Surrogate-model predictions for known or invented materials:

formula  symmetry  case  method  remark  result
Mg4Mn3Te10  P4/nmm  -  ML-r2SCAN+rVV10  -  colour CIELAB (L*) 60
Na2NiP  Cmcm  -  ML-r2SCAN+rVV10  -  largest atomic moment 0.5 μB
Pr2Mg4In10Co3  Cmmm  -  ML-r²SCAN  4f moments left out  size of the spin polarisation at Fermi level 0 %
tetragonal Hf2Ge (101)/cubic Si (110) interface  -  -  ML-r2SCAN+rVV10  -  interface dipole -1.5 eV
Zr3Mg3Cu2Ag  P-62m  -  ML-r²SCAN  -  interband ε2 (1.5 eV) 32
Na2Be3Zn8Se3S9  P3m1  -  ML-r²SCAN  -  largest thickness coupling k2 0.6 %
CdSe  R3m  (01-18) surface, from the bulk band edges  ML-r2SCAN+rVV10  -  electron affinity 5.0 eV
Rb4PoO4  P-1  -  ML-r2SCAN+rVV10 shifted to the HSE06 gap  -  onset of direct absorption at 10 per μm 3.7 eV
Y2Zr2Sc6Au3  P63/mmc  -  ML-r²SCAN  -  permittivity at 633 nm (ε2) 19
Na5TcO6  C2/m  -  ML-r²SCAN  -  estimated least direct gap with spin-orbit coupling 1.9 eV
(10-11) SrCs2H2 surface  P-3m1  -  ML-r²SCAN  -  tensile surface stress averaged over directions 0.1 N/m
YSc5Sn4  P-6m2  -  ML-r²SCAN  -  interband ε2 (1.25 eV) 22
VAu5BeSb3  Pmm2  -  ML-r2SCAN+rVV10  -  magnetic moment 0.00 μB per atom
Mg2TbFe8  C2/m  -  ML-r²SCAN  -  least unscreened plasma energy over polarisations 3.3 eV
Cs4Sn2I6BrCl  C2/c  -  ML-r2SCAN + spin-orbit coupling  -  valence spin splitting 0.0 meV
In3Ge9Pt6Rh2  Pm  -  ML-r²SCAN  -  formation energy with spin-orbit coupling -0.5 eV/atom
LiY30Al13  P-1  -  ML-r²SCAN  -  interband ε2 (1.5 eV) 26
K3TlPu2Te6  C2/m  -  ML-r2SCAN+rVV10  -  volume 37 Å³ per atom
fcc Pb (100)/cubic ZrMo2 (100) interface  -  -  ML-r2SCAN+rVV10  -  contact potential 0.2 eV
SrZnGaBF13  Pc  -  ML-r2SCAN + spin-orbit coupling  -  valence spin splitting 0.2 meV
PdFeV4O12  C2  -  ML-r2SCAN+U shifted to the HSE06 gap  -  onset of direct absorption at 10 per μm 1.9 eV
Ge3Te2S  P3m1  -  ML-r2SCAN+rVV10 and r2SCAN  -  largest clamped film e31f 4 C/m²
Li2MoSe4  I-42m  -  ML-HSE06  -  refractive index 2.3
Zr12FeCo3  P4/mmm  -  ML-r²SCAN  -  states at Fermi level with spin-orbit coupling 1.0 per eV per atom